Approximate values from a learned model for real and hypothetical materials.

ML-DFT-r2SCAN run on Y3V8Ga9Ir8Ru10 [P4/mmm] finished: Poisson ratio = 0.293
ML-DFT-r2SCAN run on NiPd2Bi4 [C2/m] finished: Poisson ratio = 0.342
ML-DFT-r2SCAN run on Sc4Mg5Hf [P4/mmm] finished: Poisson ratio = 0.260
ML-r2SCAN+rVV10 run on MgZnTe4 [P2_1/c] finished: Poisson ratio = 0.266
ML-DFT-r2SCAN run on YVB4 [P6/mmm] finished: Poisson ratio = 0.132
ML-r2SCAN+rVV10 run on Pr14Al7Sb28Te2As [P-4m2] finished: Poisson ratio = 0.263
ML-DFT-r2SCAN run on TaCoNi6 [Pmm2] finished: Poisson ratio = 0.328
ML-DFT-r2SCAN run on SrMgLi2P2 [P-3m1] finished: Poisson ratio = 0.177